Surrogate-model predictions

Formula, Symmetry, System, Method, Remark, Result
ZnSe, F-43m, "+4 state of the interstitial Ge atom, zinc-blende", estimated HSE06, -, rate-limiting migration barrier 1.66 eV
silicon, -, first-neighbour pair formed by the F-on-Si substitution and one N atom in place of a host Si atom, ML-predicted HSE06, shallow levels aren't counted, ε(+1/0) above the valence band maximum 0.78 eV
bixbyite Y2O3, -, substitutional Zr on the Y sublattice beside Se in place of one O atom, ML-estimated HSE06, -, binding energy for all-neutral constituents 0.59 eV
SrTiO3, I4/mcm, "interstitial F [+1], tetragonal", estimated r2SCAN, -, activation energy for migration 1.72 eV
wurtzite AlN, P63mc, interstitial Cl immediately neighbouring Ca substituting for Al, ML-estimated HSE06, -, binding energy evaluated at the valence band's top 0.38 eV
monoclinic HfO2, -, nearest-neighbour pair of Zr occupying one Hf site and Cu on the Hf sublattice, ML-predicted HSE06, shallow levels aren't counted, +1/0 charge-state transition energy above the VBM 0.52 eV
zinc-blende AlAs, -, first-neighbour pair formed by interstitial Li and the Fe_Al substitutional defect, ML-predicted HSE06, -, complex binding energy with E_F at the conduction band's bottom 0.64 eV
cuprite Cu2O, -, Ge on Cu's site next to Mg on Cu's site, estimated HSE06, shallow levels aren't counted, thermodynamic charge transition level (+1/0) from the valence band 1.18 eV
θ-Al2O3, -, one Sc atom in place of a host Al atom directly beside C at a site normally held by O, ML-estimated HSE06, -, neutral-state association energy -0.11 eV
BN, F-43m, C_B-Ta_B complex, estimated HSE06, -, binding energy of the +2 complex -0.26 eV
rhombohedral LaAlO3, R-3c, sulfur substituting for oxygen next to interstitial iron, surrogate HSE06, -, "complex binding energy, S_O(0) + Fe_i(0) → S_O–Fe_i(0) 0.32 eV"
bixbyite In2O3, -, Hf on In's site next to W on In's site, ML-estimated HSE06, -, energy gain upon Hf_In(+1) + W_In(+3) + e⁻ → Hf_In–W_In(+3) -0.53 eV
monoclinic ZrO2, -, Y interstitial with charge +1, estimated r2SCAN, -, migration enthalpy 2.26 eV
α-quartz SiO2, -, complex of Sc occupying one Si site and F at an interstitial site at nearest-neighbour separation, surrogate HSE06, -, binding energy (Fermi level at mid-gap) -0.43 eV
Y3Al5O12, Ia-3d, "interstitial Ta with charge +5, garnet", ML-HSE06, -, activation energy for migration 2.15 eV
zinc-blende InP, -, first-neighbour pair formed by C occupying one P site and the Si_P substitutional defect, ML-predicted HSE06, shallow levels aren't counted, transition level above valence band (+2/-2) 0.42 eV
"SiGe, ordered as zinc blende (the real alloy is random)", -, 1NN complex of an extra F atom between lattice sites with N substituting for Ge, ML-HSE06, -, "complex binding energy, N_Ge(+1) + F_i(-1) → N_Ge–F_i(0) 1.33 eV"
cubic diamond (C), -, complex of Si occupying one C site and the C interstitial at nearest-neighbour separation, ML-HSE06, -, binding energy for E_F pinned at mid-gap 1.21 eV
rock-salt TiN, -, substitutional Ni on the N sublattice diffusing with a N vacancy, ML-predicted r2SCAN, -, long-range migration barrier 3.53 eV
HfZrO4, Pc, "Ca occupying one Zr site adjacent to the In_Zr substitutional defect, an ordered alloy", estimated HSE06, -, binding energy of the pair in charge state 0 0.66 eV
"crystalline InGaZnO4, with Ga and Zn ordered in rows", -, one Na atom in an interstitial position next to a single P atom replacing In, estimated HSE06, -, binding energy of the neutral pair 0.47 eV
Si2N2O, Cmc21, "Ta at a Si site next to an extra, interstitial Cu atom", ML-HSE06, shallow levels aren't counted, location of ε(+2/+1) above the valence band edge 3.24 eV
A-La2O3, -, one Cu atom in an interstitial position as a nearest neighbour of Se on the O sublattice, ML-HSE06, shallow levels aren't counted, thermodynamic +1/-1 level above the valence band 4.47 eV
hexagonal GaN, -, antimony on the gallium site next to a strontium atom occupying a gallium site, ML-HSE06, -, association energy for Sb_Ga(+2) + Sr_Ga(-1) → Sb_Ga–Sr_Ga(+1) 0.87 eV